Properties predicted by machine learning (not first-principles results).

| Crystal | Space group | Theory | vm [km s⁻¹] |
|---|---|---|---|
| Mo9N11 | I4/m | ML-r²SCAN | 5.30 |